# Learned estimates of DFT results for real and hypothetical materials (not calculations)

Calculations on TlBiPbBr6 (space group P-31c) with ML-r2SCAN+rVV10 yield an estimated least direct gap of 2.82 eV. With ML-HSE06, we obtain for Cs2BaSiO4 (space group P2_13) an estimated least direct gap of 5.19 eV. With ML-r2SCANh, we obtain for KTiOF3 (space group Cmc2_1) an estimated least direct gap of 4.91 eV. Calculations on ZnCaYWO6 (space group P-1) with ML-r2SCAN+U yield an estimated least direct gap of 1.63 eV. Calculations on InP5O14 (space group C2/c) with ML-HSE06 yield an estimated least direct gap of 6.76 eV. With ML-HSE06, we obtain for Fr2RbGaF6 (space group Fm-3m) an estimated least direct gap of 8.08 eV. With ML-HSE06, we obtain for Pb(OCN)2 (space group C2/c) an estimated least direct gap of 3.99 eV. Calculations on Ba2Ca4Sb2PI3 (space group C2/m) with ML-r2SCAN+rVV10 yield an estimated least direct gap of 1.57 eV. With ML-HSE06, we obtain for Cs4BiSb3 (space group P2_1) an estimated least direct gap of 1.08 eV. Calculations on HgTa2(P2O7)3 (space group P2_1/c) with ML-HSE06 yield an estimated least direct gap of 4.81 eV. With ML-r2SCAN+rVV10, we obtain for Na2Ce2PaSe6 (space group C2/m) an estimated least direct gap of 0.48 eV. With ML-r2SCAN+rVV10, we obtain for C19H15N3O2 (space group P-1) an estimated least direct gap of 2.57 eV. With ML-GW (G0W0 from r2SCAN), we obtain for SrCaMgSbAs (space group Cmc21) an estimated least direct gap of 2.02 eV. Calculations on CsNa3Br4 (space group P3) with ML-HSE06 yield an estimated least direct gap of 5.20 eV. With ML-r2SCAN+rVV10, we obtain for KGe3Br3ClF3 (space group Pna21) an estimated least direct gap of 3.60 eV. With ML-r²SCAN, we obtain for Ca6CrSb5 (space group P6_3/mcm) an estimated least direct gap of 0.55 eV.